Predictions of a model fitted to DFT (not simulated directly).

Task: estimate the ML-r²SCAN with HSE06 band edges result for a sodium substitutional on lutetium in lutetium tantalum oxide LuTaO4 (P2/c) (in the growth that favours it most) (remark: further charges may be stable).
Answer: formation energy with Fermi level in mid gap 0.41 eV